1. tetragonal MgGeN2 (P4_122, tetragonal): ML-r2SCAN meta-GGA εs 10
2. rhombohedral SrFe3(CO3)4 (R3, rhombohedral): ML-r2SCAN+U and HSE06 εs 10
3. triclinic CaLa2SnO6 (P-1, triclinic): ML-HSE06 hybrid DFT εs 20
4. triclinic KCo(SO4)2 (P-1, triclinic): ML-r2SCAN+U, with HSE06's ε∞ εs 8
5. triclinic NiS3(PO4)6 (P1, triclinic): ML-r2SCAN+U and HSE06 εs 5.5
6. hexagonal AgCuGa2O4 (P-6m2, hexagonal): ML-r2SCAN meta-GGA εs 10
7. trigonal Zn4V2O9 (P-3c1, trigonal): ML-r2SCAN meta-GGA εs 29
8. tetragonal La2ZnO4 (I4/mmm, tetragonal): ML-PBEsol+U εs 50
9. monoclinic K2Zn3H8 (P2_1/c, monoclinic): ML-r2SCAN and HSE06 εs 8
10. rhombohedral RbErO2 (R-3m, rhombohedral): ML-r2SCAN meta-GGA εs 14
11. trigonal CaHfTeO6 (P-31c, trigonal): ML-r2SCAN meta-GGA εs 11
12. monoclinic Mg3Cd2Se5 (C2, monoclinic): ML-r2SCAN meta-GGA εs 8
13. orthorhombic Si6As8Se3 (Pnnm, orthorhombic): ML-r2SCAN and r2SCAN+rVV10 εs 9
14. K3Pu3Np2NO15 (Cm): ML-r2SCAN and HSE06 εs 14
15. tetragonal AgAl5Se8 (P4/nnc, tetragonal): ML-r2SCAN meta-GGA εs 8
16. AuSbOSe (P21): ML-r2SCAN and HSE06 εs 11